Estimated by a model fitted to DFT

According to estimated HSE06, Mo on Zr's site next to interstitial H in monoclinic ZrO2 (remark: shallow levels aren't counted) has a -1/-2 thermodynamic level (from VBM) of 4.74 eV.